Surrogate-model predictions

TiAl (101) on a TiN (110) substrate by ML-r2SCAN+rVV10 (remark: this method has passed no lab check, and failed one on pairs that react) → work of separation W$_{sep}$ 3.48 J/m2
TbHg (111) on top of CdTe (111)A by ML-r2SCAN+rVV10 (remark: this method failed a lab check: work of separation) → work of separation W$_{sep}$ 1.7 J/m2
I4/mmm NbGa3(101) on I41/amd Sn(100) by ML-r2SCAN+rVV10 → work of separation W$_{sep}$ 1.85 J/m2
V$_3$B$_2$ (100) on top of AlInAs$_2$ (100) [zincblende (110)] by ML-r2SCAN+rVV10 (remark: this method failed a lab check: work of separation) → work of separation W$_{sep}$ 3.21 J/m2
Ti$_5$Te$_4$ (110) on top of SnO$_2$ (101) by ML-r2SCAN+rVV10 (remark: this method failed a lab check: work of separation) → work of separation W$_{sep}$ 1.58 J/m2
cubic TaN (100) on top of Ba$_2$CaWO$_6$ (110) by ML-r2SCAN+rVV10 (remark: this method failed a lab check: work of separation) → work of separation W$_{sep}$ 2 J/m2
P63/mmc Ti2AlN(0001) on I-42d MgSiAs2(100) by ML-r2SCAN+rVV10 (remark: this method failed a lab check: work of separation) → work of separation W$_{sep}$ 3.29 J/m2
PrB$_6$ (111) on top of NaBr (100) by ML-r2SCAN+rVV10 (remark: this method failed a lab check: work of separation) → work of separation W$_{sep}$ 0.34 J/m2
InS (100) on top of AuI (001) by ML-r2SCAN+rVV10 → work of separation W$_{sep}$ 0.13 J/m2
Ba$_2$ZnSb$_2$ (110) on top of Ba$_2$ZnBi$_2$ (011) by ML-r2SCAN+rVV10 → work of separation W$_{sep}$ 1.07 J/m2
P-62m Pd2Si(0001) on Fm-3m PtSn2(110) by ML-r2SCAN+rVV10 → work of separation W$_{sep}$ 2.15 J/m2
Ccce AuSn4(110) on Cc Cu2SiSe3(010) by ML-r2SCAN+rVV10 (remark: this method failed a lab check: work of separation) → work of separation W$_{sep}$ 0.67 J/m2